# Machine-learning estimates for possibly hypothetical materials

According to ML-DFT (r2SCAN), ZnNi2Ag [Pmma, orthorhombic] has a shear modulus of 52 GPa.

According to ML-DFT (r2SCAN), NiSc2 [Pnma] has a plasma frequency of 2.16 eV.

According to ML-DFT (r2SCAN), PdIr3Co3Fe [P-3m1, trigonal] (remark: without LO-TO splitting) has a top optical phonon of 267 cm-1.

At the ML-r2SCAN+U and HSE06 level, CoNiY2O6 [P2_1/c, monoclinic] shows an electronic permittivity of 6.93.

According to ML-DFT (r2SCAN), the LaZn–AlN(000-1) interface has an interface energy of 1.32 J/m².

At the ML-r2SCAN+rVV10 level, the MoSe2 monolayer/Nb2CS2 interface shows a unrelaxed work of separation of 0.37 J/m².

According to ML-DFT (r2SCAN), amorphous Mo54Fe27Nb19 (at.%) (remark: a learned potential made the glass) has a formation energy of 0.28 eV/atom.

At the ML-r2SCAN with HSE06 band edges level, the Pb–diamond(001) interface (remark: this method failed a lab check) shows an electron barrier of 4.45 eV.

At the ML-r2SCAN, quasi-harmonic to first order level, ordered Hf0.125Zr0.875 [Immm, orthorhombic] shows a mean linear thermal expansion at 300 K by r2SCAN of 6.9 10⁻⁶/K.

According to ML-DFT (r2SCAN), HfMg5Sc4 [P4/mmm, tetragonal] has a bulk modulus of 54 GPa.

According to ML-hybrid DFT (HSE06), amorphous Si0.94Sc0.06O1.15N0.54 (remark: a learned potential made the glass) has an estimated gap with tail states of 4.36 eV.

According to ML-DFT (r2SCAN), InFe3ZrY [P6_3mc, hexagonal] has a shear modulus of 58 GPa.